Estimates for ideal, clean interfaces

compound  functional  work of separation [J/m²]
Y2BiO2 (101) on VNi3 (101)  ML-r2SCAN+rVV10  2.49